Estimates for ideal, clean interfaces

With surrogate r2SCAN+rVV10, we obtain for TiTc(110) (Pm-3m) grown on Ir2P(110) (Fm-3m) a work of separation per unit area of 4.99 J m-2.
Calculations on SrZnF4(101) (I4_1/a) grown on CdSe(110) (F-43m) with surrogate r2SCAN+rVV10 yield a work of separation per unit area of 0.77 J m-2.